Surrogate-model predictions

| compound | symmetry | system | functional | remark | result |
|---|---|---|---|---|---|
| α-quartz silica | - | defect pair of a C dopant on an O site and a Sr dopant on a Si site (C_O–Sr_Si) | ML-hybrid DFT (HSE06) | shallow levels aren't counted | charge-state transition level (2+/+) referenced to the VBM 2.54 eV |
| C | Fd-3m | Al on C's site next to Cl on C's site | ML-estimated hybrid DFT (HSE06) | - | complex binding energy for (Al_C–Cl_C)^2- from Al_C^- + Cl_C^- (> 0 is attractive) 1.15 eV |
| rhombohedral lithium tantalate | - | interstitial vanadium diffusion, q = +2 | ML-estimated DFT (r2SCAN) | - | migration barrier 2.2 eV |
| zinc blende boron arsenide | - | interstitial Cr (Cr_i) diffusion, q = +1 | ML-estimated DFT (r2SCAN) | - | migration barrier 2.06 eV |